compound, space group, system, method, remark, result
IrSn₆, "R-3m, #166", (10-17)-oriented surface, an ML model of the study of adsorption in HSE06 (starting from r²SCAN+rVV10's structures), -, adsorption energy E_ads of CO calculated with the HSE06 hybrid functional -1.2 eV
TiNi on AlGaAs2(001), -, -, ML-r²SCAN with HSE06 band edges, this method failed a lab check, n-SBH 0.8 eV
C₁₄H₁₂CdN₈S₂, "P-1, #2", nitrogen self-interstitial, ML-HSE06, further charges may be stable, E(0/1−) - E_VBM 2.2 eV
GaSb/In0.9375Al0.0625As0.5Sb0.5 on InAs(110), -, -, ML-HSE06 + SOC, this method failed a lab check, conduction band offset (In₀.₉₃₇₅Al₀.₀₆₂₅As₀.₅Sb₀.₅ relative to GaSb) -0.5 eV
a-NbAlOx (Nb:Al = 65:35), -, -, ML-r²SCAN with HSE06's shift, a learned potential made the glass; this method failed a lab check, estimated band gap energy by the Tauc method 4.3 eV
LaPtAgSn2, P4/nmm, -, ML-r2SCAN, -, plasma energy 4.7 eV
YNi3 on InGaAs2(001), -, -, ML-r²SCAN with HSE06 band edges, this method failed a lab check, n-SBH -0.4 eV
Cu2TaO4, P4122, (110) surface, ML-r2SCAN, -, workfunction 5.4 eV
Cu₂O₂Rb, "I4₁/amd, #141", rubidium-on-copper antisite, ML-r²SCAN with HSE06 band edges, further charges may be stable, E(1+/0) - E_VBM 0.5 eV
amorphous Al92W4Sr4 oxynitride with 85% N, -, -, ML-r²SCAN+rVV10, a learned potential made the glass, per-atom formation energy -1.6 eV per atom
Ba₂CuGa₃Sn₄, "P-4m2, #115", -, ML-r2SCAN, -, plasma energy 4.6 eV
Li₂CO₃(001) (zabuyelite structure)/Cu(001) interface, -, -, ML-r²SCAN+rVV10 with HSE06 band edges, -, n-SBH 3.7 eV